Surrogate-model predictions

According to estimated r2SCAN+rVV10, NbTe<sub>2</sub>(20-1)/KBrO<sub>3</sub>(11-20) (remark: this method failed a lab check: work of separation) has a W<sub>sep</sub> of 0.25 J/m². According to estimated r2SCAN+rVV10, HfN(100)/LaPb<sub>3</sub>(110) has a W<sub>sep</sub> of 1.33 J/m². At the estimated r2SCAN+rVV10 level, V<sub>3</sub>Sn(111)/RbSmO<sub>2</sub>(0001) (remark: this method failed a lab check: work of separation) shows a W<sub>sep</sub> of 0.55 J/m². At the estimated r2SCAN+rVV10 level, Y<sub>2</sub>C<sub>3</sub>(100)/SrCuAs(10-10) (remark: this method failed a lab check: work of separation) shows a W<sub>sep</sub> of 1.39 J/m².